According to ML-r2SCAN, quasi-harmonic to first order, tetragonal AgBTe2 (No. 122) has a r²SCAN orientation-averaged coefficient of linear thermal expansion at 300 K of 9.7 10⁻⁶/K.
At the ML-r2SCAN level, Zr62Ta13Ti12Si13 metallic glass (remark: a learned potential made the glass) shows a volumetric mass density of 7.21 g/cm^3.